Estimates, from a fitted model

Table. ML-estimated formation enthalpy [eV/atom].
wurtzite-derived Zn3WN4, -0.37
Ba4As3, -1.27
Ni8Co21, -0.04
C6Br6, 0.10
Cu3Al6Y2O15, -2.95
Hf2Sm2O7 pyrochlore, -3.84
Rb3NaW2O8, -2.33
Mn2Ni, -0.13
Pr2Sn2S7 (Fd-3m), -1.41
Ca0.3Mg2.7N2, -0.96
KBBr4 (Pnma), -1.16
AsPt3, -0.24
Be2Nd2GeO7, -3.19
BiSn (P6_3/mmc), -0.05
Bi2Rh3.42Mo0.08S2, -0.39
Be12Ta, -0.15
Na3Ba2CdAg3S6, -1.17
Dy4IrMg, -0.45
NaBaSeF, -2.66
PIO, -0.86
Mo1.63Pt0.37, -0.08
Ga2CuLi, -0.28
EuCd, -0.40
CdErI3Cl2, -1.52